Machine-learning estimates, not calculations

When Fd-3m LuIr2(110) on Cc Cu2GeS3(010) is calculated with ML-estimated r2SCAN+rVV10 (remark: this method failed a lab check: work of separation), the work per unit area to separate the interface into two free surfaces is 2.74 J m-2. We ran ML-estimated r2SCAN+rVV10 on orthorhombic RuP2(001)/tetragonal RbAgO(101) and found that its work per unit area to separate the interface into two free surfaces is 1.22 J m-2. When hexagonal BN(0001)/orthorhombic ScAlO3(110) is calculated with ML-estimated r2SCAN+rVV10, the work per unit area to separate the interface into two free surfaces is 0.45 J m-2. We ran ML-estimated r2SCAN+rVV10 on monoclinic CuAl(001)/D03 LaMg3(100) and found that its work per unit area to separate the interface into two free surfaces is 2.74 J m-2. We ran ML-estimated r2SCAN+rVV10 on orthorhombic Ti9Se2(010)/orthorhombic PdSi(101) and found that its work per unit area to separate the interface into two free surfaces is 2.33 J m-2. We ran ML-estimated r2SCAN+rVV10 on hexagonal C(0001)/monoclinic Pt6Si5(001) and found that its work per unit area to separate the interface into two free surfaces is 0.44 J m-2. When orthorhombic BiTi8O7(010)/hexagonal Sc2O2S(0001) is calculated with ML-estimated r2SCAN+rVV10 (remark: this method failed a lab check: work of separation), the work per unit area to separate the interface into two free surfaces is 1.17 J m-2. When NaTl-type LiGa(111)/cubic ZrO2(111) is calculated with ML-estimated r2SCAN+rVV10 (remark: this method failed a lab check: work of separation), the work per unit area to separate the interface into two free surfaces is 0.78 J m-2. When Pm-3m CsBr(110) on F-43m CdS(110) is calculated with ML-estimated r2SCAN+rVV10, the work per unit area to separate the interface into two free surfaces is 0.45 J m-2. When tetragonal Ta2Si(112)/hexagonal MoC(11-20) is calculated with ML-estimated r2SCAN+rVV10, the work per unit area to separate the interface into two free surfaces is 5.52 J m-2. We ran ML-estimated r2SCAN+rVV10 on Ni(001) in contact with CoSi(001) (FeSi type) (remark: this method has passed no lab check, and failed one on pairs that react) and found that its reversible work per unit area to separate the interface into two free surfaces is 4.12 J m-2. When P63/mmc Tm(10-10) on P63/mmc Ta2GaC(0001) is calculated with ML-estimated r2SCAN+rVV10, the work per unit area to separate the interface into two free surfaces is 3.7 J m-2. When hexagonal WSe2(0001)/rhombohedral Bi2Te2Se(0001) is calculated with ML-estimated r2SCAN+rVV10, the work per unit area to separate the interface into two free surfaces is 0.27 J m-2. When fcc Co(100)/rhombohedral KBrO3(11-20) is calculated with ML-estimated r2SCAN+rVV10 (remark: this method failed a lab check: work of separation), the work per unit area to separate the interface into two free surfaces is 3.78 J m-2. We ran ML-estimated r2SCAN+rVV10 on tetragonal AlInAs2(112) [zincblende (110)]/tetragonal CdGeAs2(110) and found that its work per unit area to separate the interface into two free surfaces is 1.49 J m-2. When Fddd Sc2S3(001) on P-43m Cu3TaTe4(110) is calculated with ML-estimated r2SCAN+rVV10, the work per unit area to separate the interface into two free surfaces is 0.53 J m-2.